# Neural-network predictions for real and hypothetical materials

monoclinic Ba6Sn2O in P21/c, #14 by ML-DFT-r2SCAN → Debye temperature of the mean phonon frequency 168 K
tetragonal CrBiV2O8 in I-4m2, #119 by ML-DFT-r2SCAN → Debye temperature of the mean phonon frequency 729 K